A fitted model's guesses for real and hypothetical materials (not first-principles results)

Task: estimate the ML-r²SCAN+U result for monoclinic Ca2FeCuF9 in Pm.
Answer: shear modulus 29.9 GPa

Q: What does ML-r2SCAN give for Fr4MgBr6 in R-3c?
A: The shear modulus is 6.4 GPa.